| compound | method | remark | work of separation W$_{sep}$ [J/m^2] |
|---|---|---|---|
| NiSi$_2$(111) [Fm-3m]/TiP$_2$S$_6$(100) [Fdd2] stack | ML-r²SCAN+rVV10 | this method failed a lab check | 0.4 |
| BaS(100) [Fm-3m]/Nb$_3$S$_4$(10-10) [P6$_3$/m] stack | ML-r²SCAN+rVV10 | this method failed a lab check | 0.9 |
| RuAl(111) [Pm-3m]/KN$_3$(001) [I4/mcm] stack | ML-r²SCAN+rVV10 | this method failed a lab check | 1.4 |
| SrWO$_4$(101) [I4$_1$/a]/Nb$_2$Se$_3$(10-1) [P2$_1$/m] stack | ML-r²SCAN+rVV10 | this method failed a lab check | 0.4 |
| MnF$_2$(110) [P4$_2$/mnm]/GdGaO$_3$(110) [Pnma] stack | ML-r²SCAN+rVV10 | this method failed a lab check | 1.5 |
| HfO$_2$(110) [Pca2$_1$]/BaMoO$_4$(112) [I4$_1$/a] stack | ML-r²SCAN+rVV10 | this method failed a lab check | 1.5 |
| Ta$_2$Se$_3$(10-1) [P2$_1$/m]/PtP$_2$(100) [Pa-3] stack | ML-r²SCAN+rVV10 | this method failed a lab check | 0.6 |
| CeO$_2$(110) [Fm-3m]/Ca$_3$BN$_3$(110) [P4/mmm] stack | ML-r²SCAN+rVV10 | this method failed a lab check | 1.7 |
| NaCl(110) [Fm-3m]/CaMoO$_4$(101) [I4$_1$/a] stack | ML-r²SCAN+rVV10 | this method failed a lab check | 0.6 |
| BN(0001) [P6$_3$/mmc]/HfGe$_2$(010) [Cmcm] stack, lattice match 3 | ML-r²SCAN+rVV10 | this method failed a lab check | 0.6 |
| BaTiF$_6$(10-10) [R-3m]/Na$_2$O(111) [Fm-3m] stack | ML-r²SCAN+rVV10 | this method failed a lab check | 0.4 |
| ZnSe(110) [F-43m]/Y$_3$TaO$_7$(100) [C222$_1$] stack | ML-r²SCAN+rVV10 | this method failed a lab check | 0.9 |
| I4/mmm In(101) on F-43m InP(110) | ML-r²SCAN+rVV10 | this method failed a lab check | 0.8 |
| P21/c ZrO2(11-1) on F-43m HoAuSn(110) | ML-r²SCAN+rVV10 | this method failed a lab check | 1.4 |
| Ni$_3$Sn$_4$(20-1) [C2/m]/Nb$_2$O$_5$(100) [C2/c] stack | ML-r²SCAN+rVV10 | this method failed a lab check | 0.8 |
| K$_3$Sb(0001) [P6$_3$/mmc]/AgYTe$_2$(001) [P-42$_1$m] stack | ML-r²SCAN+rVV10 | this method failed a lab check | 0.6 |